Surrogate-model predictions

When PdCu3(100) (Pm-3m) deposited on Ta6S(10-1) (C2/c) is calculated with estimated r2SCAN+rVV10, the work of interfacial separation is 3.7 J/m^2.